formula; space group; theory; remark; result
Fe(110) on ZrO2-ended BaZrO3(001) (cubic perovskite structure); -; ML-r²SCAN+rVV10; this method failed a lab check; interfacial work of separation 1.54 J/m²
monoclinic ordered LaI0.5Br2.5; Pm; ML-r²SCAN+rVV10; -; enthalpy of formation -2.21 eV per atom
amorphous 44.9Al2O3-44.9SiO2-10.1TiO2 (mol%); -; ML-r2SCAN; a learned potential made the glass; E_form -3.05 eV per atom
monoclinic Ta2Se3(10-1) on top of cubic InAs(110); -; ML-r²SCAN+rVV10 with HSE06 band edges; this method failed a lab check; Schottky barrier height for electrons -0.22 eV
amorphous C54W30O16 (2.699 g/cc); -; ML-r²SCAN+rVV10; a learned potential made the glass; E_form 0.01 eV per atom
tetragonal YGe2; I4_1/amd; ML-r2SCAN; -; electrical resistivity at 300 K 45.7 μΩ-cm
rhombohedral B6As(10-11)/tetragonal InGaSb2(100) [zincblende (110)]; -; ML-r²SCAN+rVV10 with HSE06 band edges; -; E_v(film) - E_v(substrate) -1.51 eV
rhombohedral BaNa3FePdF10; R-3; ML-r²SCAN+rVV10, averaged at 300 K; -; ⟨m_h*⟩ 15.6 m0